crystalline AlRu/Al2O3 stack, with 7 interfacial O atoms per nm² / ML-DFT-r2SCAN (remark: a learned potential made the glass; this method failed a lab check) / Φm,eff: 4.6 eV
crystalline Ir3ZrC4 on amorphous Al2O3 / ML-DFT-r2SCAN (remark: a learned potential made the glass; this method failed a lab check) / Φm,eff: 4.4 eV
MoNb on amorphous HfO2 / ML-DFT-r2SCAN (remark: a learned potential made the glass; this method failed a lab check) / Φm,eff: 3.8 eV
PbHf/ZrO2 stack / ML-DFT-r2SCAN (remark: a learned potential made the glass; this method failed a lab check) / Φm,eff: 3.7 eV
VZr on amorphous HfO2 with 7 O/nm² between them / ML-DFT-r2SCAN (remark: a learned potential made the glass; this method failed a lab check) / Φm,eff: 3.5 eV
RuZr/HfO2 stack / ML-DFT-r2SCAN (remark: a learned potential made the glass; this method failed a lab check) / Φm,eff: 3.7 eV
crystalline Ta3TiN4/HfSiO4 stack, with 2 interfacial O atoms per nm² / ML-DFT-r2SCAN (remark: a learned potential made the glass; this method failed a lab check) / Φm,eff: 4.8 eV
crystalline Nb3Mo on amorphous Al2O3 with 7 O/nm² between them / ML-DFT-r2SCAN (remark: a learned potential made the glass; this method failed a lab check) / Φm,eff: 4.5 eV
Lu3Sn/ZrO2 stack / ML-DFT-r2SCAN (remark: a learned potential made the glass; this method failed a lab check) / Φm,eff: 3.6 eV
crystalline Nb3HfN4/SiO2 stack / ML-DFT-r2SCAN (remark: a learned potential made the glass; this method failed a lab check) / Φm,eff: 4.5 eV
crystalline HfTaN2/ZrO2 stack, with 4.5 interfacial O atoms per nm² / ML-DFT-r2SCAN (remark: a learned potential made the glass; this method failed a lab check) / Φm,eff: 4.0 eV
Au3Ca/Al2O3 stack / ML-DFT-r2SCAN (remark: a learned potential made the glass; this method failed a lab check) / Φm,eff: 3.8 eV
PbSi3 on amorphous HfO2 / ML-DFT-r2SCAN (remark: a learned potential made the glass; this method failed a lab check) / Φm,eff: 4.0 eV
AlV/ZrO2 stack / ML-DFT-r2SCAN (remark: a learned potential made the glass; this method failed a lab check) / Φm,eff: 3.7 eV
W3Be/HfO2 stack, with 7 interfacial O atoms per nm² / ML-DFT-r2SCAN (remark: a learned potential made the glass; this method failed a lab check) / Φm,eff: 4.2 eV
TcLa on amorphous ZrO2 / ML-DFT-r2SCAN (remark: a learned potential made the glass; this method failed a lab check) / Φm,eff: 3.6 eV
IrTi/SiO2 stack / ML-DFT-r2SCAN (remark: a learned potential made the glass; this method failed a lab check) / Φm,eff: 3.9 eV
crystalline Nb3Au/ZrO2 stack, with 4.5 interfacial O atoms per nm² / ML-DFT-r2SCAN (remark: a learned potential made the glass; this method failed a lab check) / Φm,eff: 3.9 eV
FeTi/HfO2 stack, with 2 interfacial O atoms per nm² / ML-DFT-r2SCAN (remark: a learned potential made the glass; this method failed a lab check) / Φm,eff: 3.7 eV
Al3Zr on amorphous HfO2 with 4.5 O/nm² between them / ML-DFT-r2SCAN (remark: a learned potential made the glass; this method failed a lab check) / Φm,eff: 3.6 eV
crystalline MoNbC2/ZrO2 stack, with 7 interfacial O atoms per nm² / ML-DFT-r2SCAN (remark: a learned potential made the glass; this method failed a lab check) / Φm,eff: 4.3 eV
NiW/HfO2 stack / ML-DFT-r2SCAN (remark: a learned potential made the glass; this method failed a lab check) / Φm,eff: 4.1 eV
CaTi on amorphous Al2O3 / ML-DFT-r2SCAN (remark: a learned potential made the glass; this method failed a lab check) / Φm,eff: 3.3 eV
FeGa/ZrO2 stack / ML-DFT-r2SCAN (remark: a learned potential made the glass; this method failed a lab check) / Φm,eff: 4.0 eV
Co3W/ZrO2 stack / ML-DFT-r2SCAN (remark: a learned potential made the glass; this method failed a lab check) / Φm,eff: 4.3 eV
ReRu/HfO2 stack, with 4.5 interfacial O atoms per nm² / ML-DFT-r2SCAN (remark: a learned potential made the glass; this method failed a lab check) / Φm,eff: 4.8 eV
AgFe/ZrO2 stack / ML-DFT-r2SCAN (remark: a learned potential made the glass; this method failed a lab check) / Φm,eff: 4.0 eV
Ta3Hf/ZrO2 stack / ML-DFT-r2SCAN (remark: a learned potential made the glass; this method failed a lab check) / Φm,eff: 3.8 eV
Ti3Be/HfO2 stack / ML-DFT-r2SCAN (remark: a learned potential made the glass; this method failed a lab check) / Φm,eff: 3.6 eV
Al3Y on amorphous SiO2 / ML-DFT-r2SCAN (remark: a learned potential made the glass; this method failed a lab check) / Φm,eff: 3.7 eV
crystalline W3HfC4/ZrO2 stack, with 4.5 interfacial O atoms per nm² / ML-DFT-r2SCAN (remark: a learned potential made the glass; this method failed a lab check) / Φm,eff: 3.9 eV
Ti3Zr/ZrO2 stack, with 4.5 interfacial O atoms per nm² / ML-DFT-r2SCAN (remark: a learned potential made the glass; this method failed a lab check) / Φm,eff: 3.6 eV